Predictions of a model fitted to DFT:

Calculations on P63/mmc AgAlO2(10-10) on Pm-3m LaAlO3(110) with ML-r²SCAN+rVV10 with HSE06 band edges yield a ΔEv (AgAlO₂ relative to LaAlO₃) of 1.20 eV.
With ML-r²SCAN+rVV10 with HSE06 band edges, we obtain for a film of ScAlO₃(001) on Cu₃NbSe₄(110), coincidence cell 2 a ΔEv (ScAlO₃ relative to Cu₃NbSe₄) of -2.30 eV.